Crystal	Symmetry	System	Theory	Remark	E(+/0) - E_VBM [eV]
In2Ge2O7	Fd-3m	interstitial H	ML-HSE06	further charges may be stable	3.1
yttrium oxide Y₂O₃	Pnma, #62	fluorine replacing oxygen	ML-DD-RSH-CAM	further charges may be stable	5.3
CaMg₂Bi₂ intermetallic	P3̄m1, #164	lead replacing bismuth	ML-r²SCAN+rVV10 with HSE06 band edges	further charges may be stable	0.0
K2LiInAs2	Cmce	Po on As's site	ML-r²SCAN+rVV10 with HSE06 band edges	further charges may be stable	1.3
Sr3WO6	P21/c	interstitial H	ML-r²SCAN with HSE06 band edges	further charges may be stable	3.7
BiRuSe	P21/c	interstitial H	ML-r²SCAN with HSE06 band edges	further charges may be stable	0.9
cubic CsK₂Sb	-	thulium replacing potassium	ML-r²SCAN+rVV10 with HSE06 band edges	further charges may be stable; 4f levels left out	1.7
Ge1 P2 Zn1	I4̄2d, #122	phosphorus on the zinc site	ML-r²SCAN with HSE06 band edges	further charges may be stable	1.1